Machine-learning estimates for materials that may not exist (not simulated directly).

With ML-r2SCAN+rVV10 with HSE06 band edges, we obtain for monolayer WSSe (Se side down) on Ir(100) (remark: this method failed a lab check) a Schottky barrier height for electrons of 1.12 eV.

Calculations on 1L PtTe2 in contact with Sn(101) with ML-r2SCAN+rVV10 with HSE06 band edges (remark: this method failed a lab check) yield a Schottky barrier height for electrons of 0.70 eV.